Sr2Pd3P3 [Immm]
functional: ML-r2SCAN
interband ε2 (1.5 eV): 12.4

Sc5PdSb2 [#140]
functional: ML-r2SCAN
interband ε2 (1.5 eV): 17.6